Machine-learning estimates, not calculations

crystal, case, theory, remark, result
monoclinic HfO2, substitutional Ba on the Hf site in the first coordination shell of a single N interstitial, estimated HSE06, shallow levels aren't counted, position of the -1/-3 level above the VBM 3.22 eV
monoclinic ZrO2, F substituting for O adjacent to a single B atom replacing Zr, ML-estimated HSE06, shallow levels aren't counted, "+1/0 level, VBM-referenced 0.77 eV"
"Hf0.5Zr0.5O2 in hafnia's polar orthorhombic form, with Hf and Zr in alternate (001) planes", Be replacing a Hf atom next to a S atom occupying an O site, estimated HSE06, shallow levels aren't counted, transition level above valence band (0/-2) 2.75 eV
θ-Al2O3, nearest-neighbour configuration of an interstitial Cr atom and substitutional Cl on the O site, surrogate HSE06, shallow levels aren't counted, +2/+1 level relative to the VBM 4.07 eV